Neural-network predictions for real and hypothetical materials (not simulated directly):

Compound; Space group; System; Method; Remark; Result
RbCdAuSe₂; Cmme, orthorhombic; (112) slab, from the bulk band edges; ML-HSE06; -; ionization potential 5.2 eV
Si0.0625Ge0.9375/Si0.53125Ge0.46875 on Ge(110); -; -; ML-HSE06 with spin–orbit coupling; this method failed a lab check; conduction band offset (second layer relative to the first layer) -0.2 eV